| Crystal | Symmetry | Case | Method | Remark | (-/0) CTL above the VBM [eV] |
|---|---|---|---|---|---|
| KYb(SO4)2 | No. 2 | O self-interstitial | ML-r2SCAN with HSE06 band edges | further charges may be stable | 3.0 |
| alpha-boron suboxide | - | N on the O site | ML-DD-RSH-CAM | further charges may be stable | 1.7 |
| Rb4Ce3USe8 | No. 166 | Rb antisite on the Ce site | ML-r2SCAN+rVV10 with HSE06 band edges | further charges may be stable | 0.5 |
| Tl2Ga10SnTe16S | I4mm | Te on Tl's site | ML-r2SCAN+rVV10 with HSE06 band edges | further charges may be stable | 0.8 |